Surrogate-model predictions

Q: What does ML-estimated r2SCAN give for interstitially diffusing W in the +2 charge state in BeO (space group P63mc) (wurtzite)?
A: The diffusion barrier is 1.81 eV.

Q: What does ML-HSE06 give for Bi on the Ge sublattice with the Au-on-Ge substitution as its nearest neighbour in diamond-cubic Ge (space group Fd-3m) (remark: shallow levels aren't counted)?
A: The 0/-1 transition level relative to the CBM (downward) is 0.36 eV.

Task: estimate the estimated HSE06 result for H at an interstitial site directly beside interstitial N in wurtzite ZnO (space group P63mc) (remark: shallow levels aren't counted).
Answer: transition level for +2/+1 relative to the VBM 0.34 eV

Q: What does ML-predicted HSE06 give for the Na_Ga-C_i complex in CuAu-type InGaAs2 (an ordered alloy)?
A: The binding energy in the neutral charge state is 2.04 eV.

Task: estimate the ML-estimated HSE06 result for I on N's site next to a vacancy of N in wurtzite GaN (remark: shallow levels aren't counted).
Answer: transition level above valence band (+1/0) 3.07 eV

Q: What does ML-estimated HSE06 give for the Zr_Hf-H_i pair in Hf0.5Zr0.5O2 in hafnia's polar orthorhombic form, with Hf and Zr in alternate (001) planes (remark: shallow levels aren't counted)?
A: The ε(+1/-1) − E_V is 3.89 eV.

Q: What does surrogate HSE06 give for a complex of Ti occupying one Hf site and Cu substituting for Hf at nearest-neighbour separation in monoclinic HfO2 (space group P21/c) (remark: shallow levels aren't counted)?
A: The ε(+1/0) − E_V is 0.54 eV.

Q: What does ML-estimated HSE06 give for the O_C-C_i complex in C (space group Fd-3m)?
A: The binding energy (positive if they attract) (O_C(0) + C_i(0) → O_C–C_i(0)) is 5.34 eV.

Q: What does estimated HSE06 give for the Zn_Ga-Co_i pair in β-Ga2O3?
A: The binding energy associated with Zn_Ga(0) + Co_i(+2) → Zn_Ga–Co_i(+2) is 0.62 eV.

Q: What does ML-estimated HSE06 give for the P_Si-Mn_i pair in zinc-blende SiGe (an ordered alloy) (remark: shallow levels aren't counted)?
A: The transition level above valence band (+2/+1) is 0.44 eV.

Task: estimate the ML-estimated HSE06 result for Fe substituting for Al and Ni on the Al sublattice on neighbouring sites in α-Al2O3 (space group R-3c).
Answer: binding energy (attraction positive) for Fe_Al(-1) + Ni_Al(-2) → Fe_Al–Ni_Al(-3) -0.4 eV

Q: What does ML-predicted HSE06 give for a complex of tin at an indium site and a nickel interstitial in cubic InP (space group F-43m)?
A: The complex binding energy, Sn_In(+1) + Ni_i(0) → Sn_In–Ni_i(+1) is 0.07 eV.

Task: estimate the surrogate r2SCAN result for interstitial manganese diffusion in Sc2O3 (space group Ia-3) (bixbyite, charge +3).
Answer: migration energy 1.17 eV

Q: What does ML-HSE06 give for Ba on Al's site next to O on N's site in wurtzite AlN (remark: shallow levels aren't counted)?
A: The transition level above valence band (0/-1) is 5.53 eV.

Q: What does ML-predicted HSE06 give for a K_i interstitial beside a germanium atom occupying an yttrium site in bixbyite Y2O3 (remark: shallow levels aren't counted)?
A: The transition level for 0/-1 relative to the VBM is 4.74 eV.

Q: What does ML-r2SCAN give for I hopping via vacancies in W (space group Im-3m) (bcc, on W's site, paired with a vacancy of W)?
A: The energy barrier for diffusion (excluding formation) is 2.17 eV.

Q: What does ML-HSE06 give for the Cu_Hf-Mn_i complex in HfSiO4 (space group I41/amd)?
A: The charge-neutral pair binding energy is 8.46 eV.

Q: What does surrogate HSE06 give for one N atom in place of a host O atom in the first coordination shell of the Nb-on-La substitution in hexagonal La2O3 (remark: shallow levels aren't counted)?
A: The position of the +1/0 level above the VBM is 3.9 eV.

Task: estimate the ML-HSE06 result for lanthanum in place of one zirconium atom paired with a chromium interstitial in monoclinic ZrO2.
Answer: binding energy, neutral complex from neutral partners 3.72 eV

Task: estimate the surrogate HSE06 result for a nearest-neighbor pair of Ti replacing a W atom and Ca in place of one W atom in 2H-WS2.
Answer: complex binding energy for total charge 0 0.86 eV

Q: What does estimated HSE06 give for the 1NN complex of the Ti_Si substitutional defect with interstitial C in beta-Si3N4?
A: The binding energy (positive if they attract) (Ti_Si(-1) + C_i(-1) → Ti_Si–C_i(-2)) is 1.1 eV.

Task: estimate the ML-predicted HSE06 result for the nearest-neighbour pair of Be substituting for In and Al at a site normally held by In in bixbyite In2O3.
Answer: binding energy with pair and constituents neutral 0.15 eV

Task: estimate the ML-estimated HSE06 result for the first-neighbour pair formed by the N_Sb substitutional defect and K occupying one Ga site in GaSb-I.
Answer: binding energy of the pair in charge state 0 1.15 eV

Q: What does estimated HSE06 give for F at an As site next to a missing B atom in zinc-blende BAs?
A: The pair binding energy (F_As(0) + v_B(-2) → F_As–v_B(-2)) is 2.85 eV.